{"compound": "Ba2Ca10Co9Pt", "space_group": "#71", "method": "ML-r2SCAN", "largest intraband plasma frequency [eV]": 2.10}